Approximate values from a learned model for materials that may not exist (not calculations).

ML-DFT-r2SCAN run on Mg2HfRh3 [P4/mmm] finished: Poisson ratio = 0.286
ML-HSE06 with spin–orbit coupling run on interface of InGaSb (In content 18.75%) with Al0.1875Ga0.8125As0.5625Sb0.4375 on InAs(001) finished: estimated first layer's gap = 0.437 eV
ML-r2SCAN shifted to the HSE06 gap run on LaAc2NpO8 [P2/m] finished: birefringence at long wavelengths = 0.140
ML-DFT-r2SCAN run on Sc2Al2Sn4P [I4/mmm] finished: formation energy with spin-orbit coupling = -0.29 eV/atom